Ba2Tl4CuNi2Pt9 in Pmm2, #25 was studied in ML-r²SCAN, where its longitudinal sound velocity equals 3.4 km s⁻¹.